Calculated results with some random noise added

{"compound": "aluminum nitride (AlN)", "system": "migration of the As_N–V_N pair, charge state +1", "method": "approximate DFT-r2SCAN", "energy barrier for migration within the (0 0 1) plane [eV]": 4.79}
{"compound": "germanium (Ge)", "system": "Mo_i diffusion, charge state +1, unpaired electrons: 1", "method": "approximate DFT-r2SCAN", "remark": "The search reached its limit of time before it had tried every likely hop, so a lower path is likelier than usual; The program warned of excitonic_instability at the lowest form or on the highest hop, so an electronic state may not be the lowest; If the spin changes on the way, to 3 unpaired electrons, the barrier in r2SCAN could be as low as 0.68 eV; If the spin changes on the way, to 5 unpaired electrons, the barrier in r2SCAN in the smaller cell could be as low as 0.83 eV", "migration energy (Em) for three-dimensional transport [eV]": 1.52}
{"compound": "tin dioxide (SnO2)", "space_group": "P42/mnm", "system": "Pt_i diffusion, rutile, charge state +2", "method": "approximate DFT-r2SCAN", "migration energy along [0 0 1] [eV]": 0.88}
{"compound": "yttria (Y2O3)", "space_group": "Ia-3", "system": "B_i diffusion, bixbyite, charge state +3", "method": "approximate DFT-r2SCAN", "migration energy (Em) for three-dimensional transport [eV]": 1.94}
{"compound": "copper (Cu)", "system": "migration of the Mo_Cu–V_Cu pair", "method": "approximate DFT-r2SCAN", "migration energy (Em) for three-dimensional transport [eV]": 0.62}
{"compound": "carbon (C)", "space_group": "Fd-3m", "system": "interstitial vanadium diffusion, diamond-cubic, charge state +1", "method": "approximate DFT-HSE06", "migration energy (Em) for three-dimensional transport [eV]": 2.99}
{"compound": "IGZO (InGaZnO4)", "space_group": "P2/m", "system": "Fe_i diffusion, ordered crystalline, charge state +2, unpaired electrons: 4", "method": "approximate DFT-r2SCAN", "migration energy along [0 1 0] [eV]": 1.01}
{"compound": "titanium dioxide (TiO2)", "space_group": "P42/mnm", "system": "Pd_i diffusion, rutile, charge state +2", "method": "approximate DFT-r2SCAN", "migration energy along [0 0 1] [eV]": 1.14}